Source of all values: a machine-learned model estimating the named method's output, not calculations or measurements. Some random noise has been added.

The binding energy E_b (isolated defects minus complex) for neutral pair from neutral constituents obtained with estimated HSE for the Y–Se complex (Y_Ge–Se_Ge) in zinc blende SiGe (F-43m, ordered arrangement of the alloy atoms) is 1.5 eV.
In the estimated HSE description of a dopant-vacancy complex of composition Si3AlV in diamond-cubic Ge (Fd-3m), the vacancy-dopant cluster binding energy (amount by which the neutral cluster lies below all its isolated neutral parts) is 0.8 eV.
Turning to the Si-Ni pair (Si$_\text{O}$–Ni$_\text{i}$) in tetragonal germania, the estimated HSE binding energy (neutral defects, > 0 is attractive) amounts to about 3.2 eV.
Evaluating the segregation energy for Te on the Si sublattice at the Si(001) face beneath a layer of Sc (remark: an idealized interface) with estimated r²SCAN gives about -2.7 eV.
For the complex binding energy (neutral pair from neutral constituents, isolated defects minus complex) of interstitial C next to interstitial W in ZnTe (F-43m), estimated HSE yields 3.6 eV.
The estimated r²SCAN functional places the solute segregation energy (energy with the dopant at its preferred interface site less that with it in the semiconductor) for In at a site normally held by Ge at the interface of Ti$_{5}$Si$_{3}$ (Mn5Si3 type) on Ge(001) (remark: an idealized interface) at -1.00 eV.
At the estimated HSE level, the E$_b$ for neutral pair from neutral constituents (energy cost of separating the pair) for a nearest-neighbor Sb$_\text{N}$–F$_\text{N}$ pair in boron nitride (F$\bar{4}$3m) is 0.26 eV.
